Machine-learning estimates, not calculations

## 4H-SiC [P63mc], Sn on C's site next to Sr on C's site
surrogate DFT-HSE06 results
remark: shallow levels aren't counted
transition level below conduction band (+1/0): 1.93 eV

## anatase titanium(IV) oxide, pair made of Be at an interstitial site and Fe at an interstitial site (Be$_{\mathrm{i}}$–Fe$_{\mathrm{i}}$)
ML-predicted DFT-HSE06 results
remark: shallow levels aren't counted
transition level above valence band (+4/+3): 2.25 eV

## ferroelectric orthorhombic hafnium(IV) oxide, pair made of an I-on-O substitution and a Si-on-O substitution (I$_{\mathrm{O}}$–Si$_{\mathrm{O}}$)
estimated DFT-HSE06 results
remark: shallow levels aren't counted
transition level above valence band (+7/+5): 2.05 eV

## h-boron nitride [P6$_3$/mmc, No. 194], pair made of a F-on-N substitution and H at an interstitial site (F$_{\mathrm{N}}$–H$_{\mathrm{i}}$)
ML-DFT-HSE06 results
binding energy (positive if they attract) (F_N(0) + H_i(-1) → F_N–H_i(-1)): 1.22 eV

## A-type lanthanum sesquioxide, pair made of a Li-on-La substitution and Co at an interstitial site (Li$_{\mathrm{La}}$–Co$_{\mathrm{i}}$)
ML-predicted DFT-HSE06 results
binding energy (positive if they attract) (Li_La(-2) + Co_i(-1) → Li_La–Co_i(-3)): 0.49 eV

## elemental silicon, pair made of substitutional S and Ni at an interstitial site (S$_{\mathrm{Si}}$–Ni$_{\mathrm{i}}$)
ML-DFT-HSE06 results
binding energy (positive if they attract) (S_Si(+1) + Ni_i(0) → S_Si–Ni_i(+1)): 0.2 eV

## wurtzite AlN [P63mc], S on N's site next to Y on Al's site
ML-estimated DFT-HSE06 results
binding energy (positive if they attract) (Fermi level at the conduction band's bottom): 0.17 eV

## monoclinic gallium sesquioxide, pair made of a Hf-on-Ga substitution and vanadium at an interstitial site
ML-DFT-HSE06 results
binding energy (positive if they attract) (between neutral defects): 0.13 eV

## cubic yttrium sesquioxide [Ia$\bar{3}$, No. 206], pair made of a S-on-O substitution and a Si-on-O substitution (S$_{\mathrm{O}}$–Si$_{\mathrm{O}}$)
estimated DFT-HSE06 results
remark: shallow levels aren't counted
transition level above valence band (+8/+6): 0.31 eV

## zinc-blende Si$_{0.5}$Ge$_{0.5}$ [F$\bar{4}$3m, No. 216], pair made of a Zn-on-Ge substitution and H at an interstitial site (Zn$_{\mathrm{Ge}}$–H$_{\mathrm{i}}$), modeled as an ordered alloy
ML-estimated DFT-HSE06 results
binding energy (positive if they attract) (Fermi level at the conduction band's bottom): 0 eV

## tetragonal zirconium(IV) oxide, Pt hopping between interstitial positions, q=+2
ML-predicted DFT-r2SCAN results
migration barrier: 2.3 eV

## indium gallium zinc oxide [P2/m, No. 10], pair made of a vacancy on the In sublattice and a vacancy on the In sublattice (V$_{\mathrm{In}}$–V$_{\mathrm{In}}$), modeled as an ordered alloy
estimated DFT-HSE06 results
binding energy (positive if they attract) (between neutral defects): 1.3 eV

## gallium monoarsenide, pair made of a La-on-Ga substitution and a Na-on-Ga substitution (La$_{\mathrm{Ga}}$–Na$_{\mathrm{Ga}}$)
ML-DFT-HSE06 results
binding energy (positive if they attract) (La_Ga(0) + Na_Ga(0) → La_Ga–Na_Ga(0)): 0.29 eV

## diamond (carbon), pair made of substitutional B and a lattice vacancy (B$_{\mathrm{C}}$–V$_{\mathrm{C}}$)
estimated DFT-HSE06 results
remark: shallow levels aren't counted
transition level below conduction band (+1/0): 4.36 eV

## cubic boron monoarsenide, pair made of a Ga-on-B substitution and an Y-on-B substitution (Ga$_{\mathrm{B}}$–Y$_{\mathrm{B}}$)
ML-predicted DFT-HSE06 results
binding energy (positive if they attract) (between neutral defects): -0.1 eV

## Au [Fm-3m], Pt migration by the vacancy mechanism, fcc, on Au's site, paired with a vacancy of Au
surrogate DFT-r2SCAN results
migration barrier: 1.09 eV

## beta-trisilicon tetranitride, pair made of an Al-on-Si substitution and C at an interstitial site (Al$_{\mathrm{Si}}$–C$_{\mathrm{i}}$)
ML-estimated DFT-HSE06 results
remark: shallow levels aren't counted
transition level above valence band (+1/0): 1.68 eV

## corundum (aluminum(III) oxide), pair made of a B-on-Al substitution and a Mn-on-Al substitution (B$_{\mathrm{Al}}$–Mn$_{\mathrm{Al}}$)
surrogate DFT-HSE06 results
remark: shallow levels aren't counted
transition level above valence band (+1/0): 2.27 eV

## gallium mononitride, Mn hopping between interstitial positions, q=+4
estimated DFT-r2SCAN results
migration barrier: 1.99 eV

## Cu2O [Pn-3m], Sn on Cu's site next to a vacancy of Cu
ML-estimated DFT-HSE06 results
binding energy (positive if they attract) (between neutral defects): 2.05 eV

## ordered Hf$_{0.5}$Zr$_{0.5}$O$_2$ [Pc, No. 7], pair made of a Sc-on-Hf substitution and interstitial Hf (Sc$_{\mathrm{Hf}}$–Hf$_{\mathrm{i}}$), modeled as an ordered alloy
surrogate DFT-HSE06 results
remark: shallow levels aren't counted
transition level below conduction band (-2/-3): 0.25 eV

## tetragonal strontium titanium trioxide [I4/mcm, No. 140], pair made of an Y-on-Sr substitution and C at an interstitial site (Y$_{\mathrm{Sr}}$–C$_{\mathrm{i}}$)
ML-DFT-HSE06 results
binding energy (positive if they attract) (Y_Sr(+1) + C_i(-2) → Y_Sr–C_i(-1)): 0.35 eV

## wurtzite beryllium monoxide [P6$_3$mc, No. 186], pair made of a Sc-on-Be substitution and C at an interstitial site (Sc$_{\mathrm{Be}}$–C$_{\mathrm{i}}$)
surrogate DFT-HSE06 results
binding energy (positive if they attract) (Fermi level at the valence band's top): -2.55 eV

## zirconium(IV) silicate [I4$_1$/amd, No. 141], pair made of a Ge-on-Zr substitution and a vacancy on the Si sublattice (Ge$_{\mathrm{Zr}}$–V$_{\mathrm{Si}}$)
estimated DFT-HSE06 results
remark: shallow levels aren't counted
transition level above valence band (0/-1): 2.21 eV

## germanium, pair made of substitutional F and Be at an interstitial site (F$_{\mathrm{Ge}}$–Be$_{\mathrm{i}}$)
surrogate DFT-HSE06 results
remark: shallow levels aren't counted
transition level below conduction band (0/-1): 0.2 eV

## bulk 2H-moly disulfide, O hopping between interstitial positions, q=-2
estimated DFT-r2SCAN results
migration barrier: 1.61 eV

## fluorite-type nickel disilicide, migration of the Cl$_{\mathrm{Si}}$–V$_{\mathrm{Si}}$ pair
estimated DFT-r2SCAN results
migration barrier: 1.61 eV

## garnet Y$_3$Al$_5$O$_{12}$, Pd hopping between interstitial positions, q=0
ML-DFT-HSE06 results
migration barrier: 0.48 eV

## aluminium arsenide, migration of the C$_{\mathrm{As}}$–V$_{\mathrm{As}}$ pair, q=+2
surrogate DFT-r2SCAN results
migration barrier: 2.31 eV

## alpha-quartz silicon(IV) oxide [P3$_2$21, No. 154], pair made of Cu at an interstitial site and vanadium at an interstitial site
estimated DFT-HSE06 results
remark: shallow levels aren't counted
transition level above valence band (+2/+1): 3.61 eV

## CdTe [F-43m], Cl migration by the interstitial mechanism, zinc-blende, charge +3
surrogate DFT-r2SCAN results
migration barrier: 0.87 eV

## zinc monoxide, pair made of a Cd-on-Zn substitution and F at an interstitial site (Cd$_{\mathrm{Zn}}$–F$_{\mathrm{i}}$)
surrogate DFT-HSE06 results
remark: shallow levels aren't counted
transition level below conduction band (0/-1): 1.75 eV